Properties predicted by machine learning for possibly hypothetical materials (not first-principles results):

Calculations on W(110)/CaMoO<sub>4</sub>(001) with ML-r²SCAN+rVV10 with HSE06 band edges yield a Φ<sub>Bn</sub> of 0.67 eV.
With ML-r²SCAN+rVV10 with HSE06 band edges, we obtain for In(101)/corundum-type Ga<sub>2</sub>O<sub>3</sub>(01−12) a Φ<sub>Bn</sub> of 0.91 eV.
With ML-r²SCAN+rVV10 with HSE06 band edges, we obtain for Bi(0001)/BaWO<sub>4</sub>(101) a Φ<sub>Bn</sub> of 3.30 eV.
With ML-r²SCAN+rVV10 with HSE06 band edges, we obtain for W(110)/TeO<sub>2</sub>(100) a Φ<sub>Bn</sub> of 2.03 eV.
Calculations on Ag(111)/zinc blende-type BN(110) with ML-r²SCAN+rVV10 with HSE06 band edges yield a Φ<sub>Bn</sub> of 2.07 eV.
With ML-r²SCAN+rVV10 with HSE06 band edges, we obtain for Ni(001)/YAlO<sub>3</sub>(100) a Φ<sub>Bn</sub> of 3.29 eV.
With ML-r²SCAN+rVV10 with HSE06 band edges, we obtain for Cu(111)/SrF<sub>2</sub>(111) a Φ<sub>Bn</sub> of 3.70 eV.
With ML-r²SCAN+rVV10 with HSE06 band edges, we obtain for Nb(110)/La<sub>2</sub>O<sub>3</sub>(0001) a Φ<sub>Bn</sub> of 1.08 eV.
Calculations on Tl(0001)/YTaO<sub>4</sub>(010) with ML-r²SCAN+rVV10 with HSE06 band edges yield a Φ<sub>Bn</sub> of 0.89 eV.
Calculations on AgMg(110)/La<sub>2</sub>SiO<sub>5</sub>(100) with ML-r²SCAN+rVV10 with HSE06 band edges yield a Φ<sub>Bn</sub> of 1.92 eV.
Calculations on Mo(110)/YF<sub>3</sub>(111) with ML-r²SCAN+rVV10 with HSE06 band edges yield a Φ<sub>Bn</sub> of 3.65 eV.
With ML-r²SCAN+rVV10 with HSE06 band edges, we obtain for Au(001)/Y<sub>2</sub>O<sub>3</sub>(110) a Φ<sub>Bn</sub> of 3.16 eV.